ML estimates (not simulated directly).

K2MgSnS4 (I-42m), neutral S vacancy, S-rich by ML-r2SCAN+rVV10 => E_f 2.2 eV
SiSn2Ge3Se12 (P63), neutral Ge vacancy, Ge-rich by ML-r2SCAN => E_f 2.0 eV